Li2TeO4 (lithium tellurate) (Pbam, orthorhombic), (110) facet, from the bulk band edges | ML-DFT (r2SCAN) | E_vac − E_VBM: 6.73 eV
Si4H14Cl2N2 (P21/c) | ML-r2SCAN+rVV10 | electron effective mass: 1.22 m₀
RbTa3O6 (R-3), (0001) surface | ML-r2SCAN+rVV10 | E_vac − E_VBM: 1.94 eV
Nb48Si15Sb (P1, triclinic), (111) facet | ML-RPBE | energy of adsorption of OH (GGA-RPBE): -1.75 eV
NbGa4C4N (C2/m, monoclinic) | ML-DFT (r2SCAN) | formation energy per atom: -0.08 eV/atom
CaF2 (110)–Au (001) interface | ML-r2SCAN+rVV10 (remark: this method failed a lab check) | interface separation energy: 0.49 J/m^2
Mg4OSe3 (P-43m, cubic) | ML-DFT (r2SCAN) | electronic contribution to the dielectric constant from r2SCAN: 4.24
Fe5Li3Na2O10 (Pmmn, orthorhombic), (001) facet | ML-r2SCAN+U | surface energy γ: 0.79 J/m^2